Machine-learning estimates, not calculations

| Formula | Space group | System | Theory | Result |
|---|---|---|---|---|
| wurtzite zinc monoxide | P6<sub>3</sub>mc | carbon dopant on a zinc site complexed with a nitrogen dopant on an oxygen site | estimated DFT-HSE06 | association energy for Fermi level at the valence band maximum (> 0 is attractive) 0.7 eV |
| alpha-quartz silicon(IV) oxide | - | calcium dopant on a silicon site complexed with the sodium interstitial | estimated DFT-HSE06 | association energy for (Ca<sub>Si</sub>–Na<sub>i</sub>)[+1] from Ca<sub>Si</sub>[0] + Na<sub>i</sub>[+1] (> 0 is attractive) 1.09 eV |